Estimates, from a fitted model

# ML-estimated energy gap [eV]; ML-estimated Debye temperature [kelvin]
LiCd2GaO4 (lithium cadmium gallium oxide) | 3.11 350
Al0.9Ga0.1N (aluminum gallium nitride) | 5.67 890
Ba3P2Se8 | 2.26 190
CsTaF6 | 7.80 150
MgZnTe2 (magnesium zinc telluride) | 2.70 210
Na2Mn2GeS6 | 2.35 260
Ga0.8In0.2Se (gallium indium selenide) | 1.87 200
Al0.45Cd0.7As0.3Te0.55 | 1.71 200